Q: What does ML-r²SCAN+U give for triclinic Ba2 Co2 Gd1 O8 Y1 (P$\bar{1}$, #2)?
A: The CB1–CB2 separation is 0.1 eV.

Task: estimate the ML-r²SCAN+rVV10 result for C$_{14}$H$_{21}$BrO$_4$ (P-1).
Answer: CB1–CB2 separation 0.1 eV

Task: estimate the ML-r²SCAN result for Fr$_2$Hg$_2$O$_3$ (P321).
Answer: CB1–CB2 separation 0.8 eV

Task: estimate the ML-r²SCAN result for Y$_5$Si$_3$O$_{12}$N (P2$_1$/m).
Answer: CB1–CB2 separation 0.1 eV

Q: What does ML-r²SCAN+rVV10 give for K2SCl6 (Fm-3m)?
A: The CB1–CB2 separation is 1.1 eV.

Q: What does ML-r²SCAN+rVV10 give for C28H18P4O4S4 (P-1)?
A: The CB1–CB2 separation is 0.3 eV.

Task: estimate the ML-r²SCAN+rVV10 result for InGa$_4$SbHS$_9$ (P1).
Answer: CB1–CB2 separation 1.1 eV

Q: What does ML-r²SCAN give for Sr2SbInO6 (Fm-3m)?
A: The CB1–CB2 separation is 4.0 eV.

Task: estimate the ML-r²SCAN+rVV10 result for C26H36Cd2N2S6 (P-1).
Answer: CB1–CB2 separation 0.2 eV

Task: estimate the ML-r²SCAN result for Ca$_2$Y$_2$O$_2$Se$_3$ (C2/m).
Answer: CB1–CB2 separation 0.9 eV

Q: What does ML-r²SCAN give for MgTa$_2$Ir$_3$Sb$_3$ (Cc)?
A: The CB1–CB2 separation is 0.2 eV.

Q: What does ML-r²SCAN+rVV10 give for Cs2Ca2US6 (C2/m)?
A: The CB1–CB2 separation is 0.3 eV.